Surrogate-model predictions

With estimated HSE06, we obtain for Ti on Hf's site next to interstitial Co in polar orthorhombic HfO2 (Pca21) (remark: shallow levels aren't counted) a position of the +1/0 level above the VBM of 3.48 eV.